These calculated values have been blurred a little, so none is exact.

Result for the Be_B–C_B complex in c-boron nitride, approximate r²SCAN level, lowest total energy found for defects 3.61 Å apart minus that of the nearest pair in the 0 charge state: 0.0 eV.
Here the lowest total energy found for defects 3.88 Å apart minus that of the nearest pair in the -3 charge state for the C_O–La_Zr complex in monoclinic zirconium oxide is given by approximate r²SCAN as -0.50 eV.
Note on the F_O–N_O complex in bixbyite indium sesquioxide: lowest total energy found for defects 4.64 Å apart minus that of the nearest pair in the 0 charge state with approximate r²SCAN is about 0.44 eV.
The lowest total energy found for defects 4.42 Å apart minus that of the nearest pair in the -2 charge state obtained with approximate r²SCAN for the N_O–Y_Hf complex in ferroelectric orthorhombic hafnium dioxide is -0.60 eV.
If you need the lowest total energy found for defects 3.45 Å apart minus that of the nearest pair in the -2 charge state for Al on Ge's site next to N on O's site in rutile GeO2 (P42/mnm), approximate r²SCAN gives about -0.6 eV.
We report the approximate r²SCAN lowest total energy found for defects 4.23 Å apart minus that of the nearest pair in the -1 charge state for the C_O–Si_Ga complex in beta-gallia (C2/m) as about -0.10 eV.
Next is the As_N–C_Ga complex in gallium(III) nitride (remark: As_N–C_Ga(+1) can rearrange into a lower defect; As_N–C_Ga can rearrange into a lower defect), where approximate r²SCAN puts the lowest total energy found for defects 4.54 Å apart minus that of the nearest pair in the +1 charge state at 1.45 eV.
Note on the Ge_Al–Mg_Al complex in alpha-aluminium oxide: lowest total energy found for defects 3.85 Å apart minus that of the nearest pair in the 0 charge state with approximate r²SCAN is 0.1 eV.
Going by approximate r²SCAN, the lowest total energy found for defects 4.54 Å apart minus that of the nearest pair in the -1 charge state for the Ti_Hf–Y_Hf complex in monoclinic hafnium dioxide (P21/c) should be about 0.0 eV.
As for the P_C–Ti_Si complex in 4H-silicon carbide, the lowest total energy found for defects 3.15 Å apart minus that of the nearest pair in the +1 charge state with approximate r²SCAN comes out at -0.02 eV.
Approximate r²SCAN predicts the lowest total energy found for defects 4.35 Å apart minus that of the nearest pair in the 0 charge state for the F_O–Y_Hf complex in zircon-type hafnium orthosilicate to be 0.5 eV.
For F on O's site next to a vacancy of O in monoclinic ZrO2 (P21/c), the approximate r²SCAN lowest total energy found for defects 4.03 Å apart minus that of the nearest pair in the +3 charge state is 0.0 eV.
Within approximate r²SCAN, the lowest total energy found for defects 2.52 Å apart minus that of the nearest pair in the 0 charge state for the Al_C–P_C complex in cubic diamond (carbon) comes to -1.87 eV.
